Machine-learning estimates, not calculations

formula & space group & system & functional & migration barrier [eV] \\
\hline
4H-silicon carbide & P6$_{3}$mc, No. 186 & Si-vacancy-assisted migration of Si-site H, neutral & estimated DFT (r2SCAN) & 4.67 \\
SnO2 & P42/mnm & Si migration by the interstitial mechanism, rutile, charge 0 & surrogate DFT (r2SCAN) & 0.8 \\